Q: What does ML-r2SCAN meta-GGA give for Zn2RhLi5 (Pbam)?
A: The interband ε2 (1 eV) is 36.4.